MgCd2Se3's room-temperature ML-estimated optical dielectric constant is 5.2.
In(BO2)3 has an ML-estimated electronic dielectric constant that is 3.04.